Estimated by a model fitted to DFT

ML-estimated r²SCAN+rVV10 predicts that P6₃/mmc Co(101̄0)/Pnma SrNbO₃(010) has an ideal work of separation of 3.01 J/m2.
ML-estimated r²SCAN+rVV10 gives Fm3̄m Co₂MnGe(100)/I4̄2d ZnGeAs₂(100) (remark: this method failed a lab check: work of separation) an ideal work of separation of 2.66 J/m2.
ML-estimated r²SCAN+rVV10 gives I4₁/a BaAu₂O₄(100)/P6₃mc AlN(101̄0) an ideal work of separation of 2.9 J/m2.
ML-estimated r²SCAN+rVV10 predicts that I4/m Zr₅Te₄(110)/F4̄3m CdTe(110) (remark: this method failed a lab check: work of separation) has an ideal work of separation of 0.46 J/m2.
ML-estimated r²SCAN+rVV10 gives P3̄m1 Mg₃Sb₂(011̄1)/Fm3̄m Mg₂Sn(111) an ideal work of separation of 0.54 J/m2.
ML-estimated r²SCAN+rVV10 gives Fm-3m Au(110) on P4/mmm FePt(001) an ideal work of separation of 3.6 J/m2.
ML-estimated r²SCAN+rVV10 gives I4₁/a SrZnF₄(101)/P3̄m1 MgAl₂C₂(101̄1) an ideal work of separation of 1.72 J/m2.
ML-estimated r²SCAN+rVV10 gives Pm3̄m CsPbF₃(100)/Fddd InOF(011) an ideal work of separation of 0.97 J/m2.
ML-estimated r²SCAN+rVV10 predicts that Pm3̄m MgPd(110)/I4₁/amd Mo₂N(101) has an ideal work of separation of 3.26 J/m2.
ML-estimated r²SCAN+rVV10 predicts that P3̄m1 TiTe₂(0001)/P2₁/m HfTe₃(001) has an ideal work of separation of 0.28 J/m2.
ML-estimated r²SCAN+rVV10 gives Pmmn Cu₃Sn(021)/Cmc2₁ WP₂(111) an ideal work of separation of 2.19 J/m2.
ML-estimated r²SCAN+rVV10 gives Fm3̄m Pt(100)/R3̄m B₁₃C₂(011̄2) an ideal work of separation of 5.05 J/m2.
ML-estimated r²SCAN+rVV10 predicts that I4/mmm TiAl₃(001)/Fm3̄m ErSb(100) has an ideal work of separation of 1.88 J/m2.
ML-estimated r²SCAN+rVV10 gives Fm3̄m Cu(111)/I4/mmm Sm₂O₂Te(103) (remark: this method failed a lab check: work of separation) an ideal work of separation of 1.2 J/m2.
ML-estimated r²SCAN+rVV10 gives Ga(010) on top of Na₂O(110) (remark: this method failed a lab check: a work of adhesion's change between two substrates) an ideal work of separation of 1.21 J/m2.
ML-estimated r²SCAN+rVV10 gives Fm-3m NaBr(100) on P42/mnm ZnF2(100) an ideal work of separation of 0.38 J/m2.
ML-estimated r²SCAN+rVV10 gives Im3̄m Cs(100)/P6₃/mmc C(0001) an ideal work of separation of 0.37 J/m2.
ML-estimated r²SCAN+rVV10 gives I4/mmm MoSi2(001) on P4/mbm Nb3Si2(100) an ideal work of separation of 3.74 J/m2.
ML-estimated r²SCAN+rVV10 predicts that Fm3̄m ScSb(100)/Pnma CoB(001) has an ideal work of separation of 2.48 J/m2.
ML-estimated r²SCAN+rVV10 predicts that Fm3̄m SrO(100)/R3̄ NiTiO₃(0001) has an ideal work of separation of 1.59 J/m2.
ML-estimated r²SCAN+rVV10 gives Pd(001) on top of rock salt-structured TaN(110) (remark: this method has passed no lab check, and failed one on pairs that react) an ideal work of separation of 4.06 J/m2.
ML-estimated r²SCAN+rVV10 predicts that Pa3̄ CuS₂(100)/Pnma SrRuO₃(010) has an ideal work of separation of 1.59 J/m2.
ML-estimated r²SCAN+rVV10 predicts that R3m NiS(112̄0)/P6₃/mmc Ti₂AlN(0001) has an ideal work of separation of 4.2 J/m2.
ML-estimated r²SCAN+rVV10 gives Fm3̄m Ir₂P(110)/F4̄3m ScAuSn(110) (remark: this method failed a lab check: work of separation) an ideal work of separation of 3.22 J/m2.